Estimates for ideal, clean interfaces

Crystal & Theory & Remark & Work of separation [J/m²] \\
\hline
Zr(0001) on BaO(110) (rock salt structure) & estimated r2SCAN+rVV10 & this method failed a lab check: a work of adhesion's change between two substrates & 2.18 \\
Pb(111) on Nb₂C(011̄2) & estimated r2SCAN+rVV10 & this method has passed no lab check, and failed one on pairs that react & 2.1 \\
cubic GaN(110)/cubic ZnS(110) & estimated r2SCAN+rVV10 & - & 0.87 \\
γ-AgI(110)/spinel Mg₂GeO₄(110) & estimated r2SCAN+rVV10 & - & 0.58 \\
P4/mmm CoPt(100) on Cmc21 BaMgF4(010) & estimated r2SCAN+rVV10 & this method failed a lab check: work of separation & 0.5 \\
Fd-3m YIr2(111) on P63/mmc LiO(0001) & estimated r2SCAN+rVV10 & this method failed a lab check: work of separation & 3.65 \\
rock-salt LiF(100)/tetragonal K₂HgO₂(110) & estimated r2SCAN+rVV10 & - & 0.31 \\
Ti(0001) on TiC(110) & estimated r2SCAN+rVV10 & this method has passed no lab check, and failed one on pairs that react & 5.69 \\
cubic YNiBi(110)/cubic GaSb(110) & estimated r2SCAN+rVV10 & - & 1.84 \\
trigonal PtSe₂(0001)/hexagonal GaS(0001) & estimated r2SCAN+rVV10 & this method failed a lab check: work of separation & 0.33 \\
Pnma Sr2Ge(001) on I4/mmm Sr4P2O(110) & estimated r2SCAN+rVV10 & - & 0.69 \\
hexagonal Be(0001)/rhombohedral NaInS₂(101̄1) & estimated r2SCAN+rVV10 & this method failed a lab check: work of separation & 0.5 \\
P4/nmm BiOI(001) on Pnma SrHfO3(010) & estimated r2SCAN+rVV10 & - & 0.49 \\
Pm-3m BaMoO3(111) on Pm-3m YPt3(100) & estimated r2SCAN+rVV10 & - & 3.85 \\
Mo(110) on TiAl-terminated Ti₃AlN(001) & estimated r2SCAN+rVV10 & this method has passed no lab check, and failed one on pairs that react & 3.92 \\
tetragonal TiAl(101)/cubic Rb₂Se(110) & estimated r2SCAN+rVV10 & this method failed a lab check: work of separation & 0.81 \\